Estimates, from a fitted model

Each compound, then its ML-estimated melting point T_m [K]
Ba2Li3GeBS7: 1300
Ag3PS3: 850
SrNi(SiS3)2: 1300
Ca0.9Ba0.1F2: 1500
YCoSn5: 1100
SbSe: 890
Ag3NdBr6: 740
LiC3: 1200
Ce0.42Tb0.58O1.8: 2500
Cu5Pd2: 1300
ZnPd3: 1500
La57Ni13: 900
Cd2Ni: 890
Na2Mn3Se7: 950
Si2Rh: 1600
Sr3MoO6: 2300
SnPd2: 1400
cubic HoS0.99Se0.0012O0.0048 (Fm-3m): 2600
B0.4In0.6N: 1600
IrSb: 1800
Cs3TbI6: 990
Fe5P2: 1400
DySc: 1600
Ag9Na4S12Sb4: 790
SnNi3C: 1300
Nb2Ga3: 1600
Na2ZrBr6: 830
Dy3Tl4Pd4: 1300
AgBO2: 1000
Al7Ru3: 1900
RbGe3I13: 470
cubic Rb2SeI6 (Fm-3m): 700